Machine-learning estimates, not calculations

formula; case; method; result
A-type La₂O₃; complex formed by a Ni substitutional on La and a Mg substitutional on La; ML-predicted hybrid DFT (HSE06); binding energy (positive if they attract) (Mg_La(-1) + Ni_La(-2) → Mg_La–Ni_La(-3)) 0.04 eV
AlAs; complex formed by Cl at an interstitial site and a W substitutional on Al; estimated hybrid DFT (HSE06); binding energy (positive if they attract) (W_Al(+1) + Cl_i(0) → W_Al–Cl_i(+1)) 1.1 eV